Rough figures, taken from calculations and perturbed at random

## wurtzite aluminium nitride (P63mc), lithium–vacancy defect pair (Li_Al–V_N)
approximate HSE results
(+1/0) CTL above the VBM: 2 eV

## 4H-carborundum, beryllium–beryllium defect pair (Be_Si–Be_Si)
approximate HSE results
remark: Be_Si–Be_Si can rearrange into a lower defect
(-2/-3) CTL above the VBM: 1.2 eV

## baddeleyite (zirconium(IV) oxide), carbon–fluorine defect pair (C_O–F_i)
approximate HSE results
remark: C_O–F_i(+3) can rearrange into a lower defect; C_O–F_i(+2) can rearrange into a lower defect; C_O–F_i can rearrange into a lower defect
(+3/+2) CTL above the VBM: 2.88 eV

## beta-gallium sesquioxide (C2/m), germanium–tin defect pair (Ge_Ga–Sn_Ga)
approximate HSE results
remark: at or just beyond a band edge in HSE06
(+2/0) CTL above the VBM: 4.13 eV

## cubic Y2O3 (Ia-3), Si on Y's site next to Si on Y's site
approximate HSE results
(+3/+2) CTL above the VBM: 0.48 eV

## α-Al2O3 (R-3c), F on O's site next to Zr on Al's site
approximate HSE results
(+2/+1) CTL above the VBM: 5.42 eV

## diamond cubic elemental silicon, antimony–chlorine defect pair (Sb_Si–Cl_i)
approximate HSE results
remark: Sb_Si–Cl_i(+2) is lower with its parts further apart
(+2/0) CTL above the VBM: 0.31 eV

## rutile germanium(IV) oxide, arsenic–vacancy defect pair (As_Ge–V_O)
approximate HSE results
(+1/-1) CTL above the VBM: 3.81 eV